Estimated by a model fitted to DFT

compound  case  functional  remark  transition level ε(2-/0) measured from the VBM [eV]
monoclinic hafnium dioxide  In–Y defect pair (In_Hf–Y_Hf)  estimated HSE06 hybrid DFT  shallow levels aren't counted  1.13